Surrogate-model predictions

According to ML-r²SCAN+rVV10, a Pt(111)/K$_{2}$SiF$_{6}$(111) junction (remark: this method failed a lab check: work of separation) has a work of separation of 0.37 J/m².
According to ML-r²SCAN+rVV10, the Au(001)/PbWO$_{4}$(101) (scheelite type) interface (remark: this method failed a lab check: a work of adhesion's change between two substrates) has a work of separation of 0.54 J/m².
According to ML-r²SCAN+rVV10, a LuPd(100)/NaHoS$_{2}$(10$\bar{1}$4) junction (remark: this method failed a lab check: work of separation) has a work of separation of 1.49 J/m².
At the ML-r²SCAN+rVV10 level, a Hf$_{2}$Si(101)/Ti$_{2}$GaN(0001) junction shows a work of separation of 3.94 J/m².